According to ML-r2SCAN+rVV10, a (100) slab of monoclinic Cs2Si2Se5 (space group C2/c, #15) (from the bulk band edges) has a VBM depth below vacuum of 4.96 eV.
According to ML-HSE06, a (11-20) slab of rhombohedral potassium hexafluorotantalate (space group R-3, #148) (from the bulk band edges) has a VBM depth below vacuum of 11.38 eV.
At the ML-r²SCAN level, a (010) slab of orthorhombic Ba4Cu2Po3Se3 (space group Immm, #71) (from the bulk band edges) shows a VBM depth below vacuum of 3.88 eV.
At the ML-HSE06 level, a (10-12) slab of trigonal CsHgTaCl6 (space group P312, #149) (from the bulk band edges) shows a VBM depth below vacuum of 6.52 eV.
According to ML-HSE06, a (110) slab of monoclinic KLiGdF5 (space group P2_1/c, #14) (from the bulk band edges) has a VBM depth below vacuum of 9.08 eV.
At the ML-r2SCAN+rVV10 level, the (10-2) surface of MgZnCl4 (space group P21/c) (from the bulk band edges) shows a VBM depth below vacuum of 8.35 eV.
At the ML-r²SCAN level, the (10-1) surface of Ag2Mo(SeO4)2 (space group P-1) (from the bulk band edges) shows a VBM depth below vacuum of 6.23 eV.
At the ML-r²SCAN level, a (21-30) slab of hexagonal strontium oxide (space group P6_3mc, #186) (from the bulk band edges) shows a VBM depth below vacuum of 3.49 eV.
At the ML-HSE06 level, a (10-12) slab of trigonal Dy2CF2 (space group P-3m1, #164) (from the bulk band edges) (remark: 4f levels left out) shows a VBM depth below vacuum of 3.94 eV.
At the ML-r2SCAN+U level, a (310) slab of tetragonal Cr2WS6 (space group P4_2/mnm, #136) (from the bulk band edges) shows a VBM depth below vacuum of 6.02 eV.
According to ML-r2SCAN+rVV10, a (101) slab of tetragonal K8Sb4OF2 (space group I4/mmm, #139) (from the bulk band edges) has a VBM depth below vacuum of 2.40 eV.
At the ML-r²SCAN level, the (100) surface of Sc2SnO5 (space group Cmcm) (from the bulk band edges) shows a VBM depth below vacuum of 6.49 eV.
According to ML-HSE06, a (110) slab of cubic TaMnRhGa (space group F-43m, #216) (from the bulk band edges) has a VBM depth below vacuum of 4.66 eV.
At the ML-r²SCAN level, a (101) slab of tetragonal BaPr2MnSe5 (space group I4/mcm, #140) (from the bulk band edges) (remark: 4f levels left out) shows a VBM depth below vacuum of 5.02 eV.
According to ML-r2SCAN+U, a (110) slab of orthorhombic ZnMgSiO4 (space group Cmcm, #63) (from the bulk band edges) has a VBM depth below vacuum of 6.31 eV.
At the ML-HSE06 level, a (013) slab of orthorhombic CsAsO3 (space group P2_12_12_1, #19) (from the bulk band edges) shows a VBM depth below vacuum of 7.99 eV.